Machine-learning estimates, not calculations

According to ML-HSE06, Ba on Ga's site next to Si on Ga's site in zinc-blende GaSb has a binding energy in the neutral charge state of 1.14 eV. At the surrogate HSE06 level, Ga in place of one As atom paired with substitutional Re on the Ga sublattice in zinc-blende GaAs shows a binding energy (positive if they attract) (between neutral defects) of 1.86 eV. According to ML-HSE06, Re on Ga's site next to interstitial Be in wurtzite GaN (P63mc) (remark: shallow levels aren't counted) has a (+4/+3) level measured from the valence band maximum of 0.62 eV. According to ML-HSE06, In at a site normally held by Zr in the first coordination shell of Cl occupying one O site in monoclinic ZrO2 (remark: shallow levels aren't counted) has a ε(0/-1) referenced to the valence band edge of 4.94 eV. According to ML-estimated r2SCAN, Au(Pt) diffusing via V(Pt) in Pt (fcc) has a diffusion barrier of 1.43 eV. According to surrogate HSE06, Al on B's site next to Sc on B's site in BN (F-43m) has a binding energy (positive if they attract) (Al_B(0) + Sc_B(0) → Al_B–Sc_B(0)) of -0.28 eV. At the ML-predicted HSE06 level, Re on Zn's site next to interstitial K in crystalline InGaZnO4, with Ga and Zn ordered in rows shows a neutral complex dissociation energy of -0.3 eV. According to estimated r2SCAN, S(Si) diffusing via V(Si) in fluorite-type NiSi2 has a diffusion barrier of 1.49 eV. At the ML-HSE06 level, molybdenum substituting for zinc paired with a zinc atom occupying an oxygen site in wurtzite ZnO shows a binding energy (positive if they attract) (Mo_Zn(+3) + Zn_O(+4) → Mo_Zn–Zn_O(+7)) of -2.92 eV. According to ML-HSE06, the N_O-Sn_La pair in hexagonal La2O3 (P-3m1) has an energy released by the reaction N_O(+2) + Sn_La(+1) → N_O–Sn_La(+3) of 0.75 eV. At the ML-predicted r2SCAN level, S atom at an interstitial site carrying total charge 0 in LiTaO3 (rhombohedral) shows a migration barrier of 0.83 eV. According to ML-HSE06, substitutional Re on the Sr sublattice beside substitutional N on the O sublattice in tetragonal SrTiO3 has a pair binding energy at total charge +6 of 0.44 eV. According to ML-estimated HSE06, the Te_Se-Zn_W complex in bulk 2H-WSe2 (remark: shallow levels aren't counted) has a transition level for +1/0 relative to the VBM of 0.02 eV. At the ML-predicted r2SCAN level, C in interstitial configuration, q = +4 in Al2O3 (θ-phase) shows a migration energy of 1.69 eV. At the estimated HSE06 level, the Cd_Hf-H_i complex in Hf0.5Zr0.5O2 in hafnia's polar orthorhombic form, with Hf and Zr in alternate (001) planes (remark: shallow levels aren't counted) shows a +2/+1 level below the conduction band minimum of 5.2 eV. According to ML-predicted r2SCAN, vacancy-mediated P diffusion in HfO2 (Pca21) (polar orthorhombic, on O's site, paired with a vacancy of O, charge +3) has a migration barrier of 1.61 eV. According to estimated HSE06, gallium replacing an oxygen atom next to substitutional phosphorus on the germanium sublattice in alpha-quartz GeO2 has a binding energy (positive if they attract) (between neutral defects) of 3.75 eV. At the estimated HSE06 level, the Be_In-Fe_i pair in zinc-blende InP (F-43m) shows a binding energy with pair and constituents neutral of 1.65 eV. At the estimated r2SCAN level, Al_int carrying total charge +1 in Ga2O3 (C2/m) (β-phase) shows an activation energy for migration of 1.02 eV. According to ML-estimated HSE06, Y occupying one Mg site with Re substituting for Mg as its nearest neighbour in rock-salt MgO (remark: shallow levels aren't counted) has a +3/+2 level below the conduction band minimum of 3.54 eV. At the ML-predicted HSE06 level, Hf on Ti's site next to Y on Ti's site in anatase TiO2 (remark: shallow levels aren't counted) shows a (+1/0) level measured from the valence band maximum of 0.9 eV. At the surrogate HSE06 level, a single Hf atom replacing C adjacent to an extra Na atom between lattice sites in 4H-SiC (P63mc) shows an energy lowering upon pairing, Hf_C(0) + Na_i(+1) → Hf_C–Na_i(+1) of 0.49 eV. At the ML-estimated HSE06 level, Na substituting for Si with a single As atom replacing O as its nearest neighbour in ZrSiO4 (I41/amd) (remark: shallow levels aren't counted) shows a E(-2/-3) − E_VBM of 4.39 eV. According to ML-r2SCAN, migration of interstitial Si in Cu2O (Pn-3m) (cuprite, charge 0) has a migration barrier of 0.66 eV.